Learned estimates of DFT results for possibly hypothetical materials (not simulated directly).

ML-r2SCAN+U shifted to the HSE06 gap predicts that ZnNiHfO(PO4)2 [Pnma] has a refractive index n (λ → ∞) of 1.72.

ML-r2SCAN+U gives MnWO3F2 [P1] (at 300 K) a ρc_v of 2.49 MJ/(m³ K).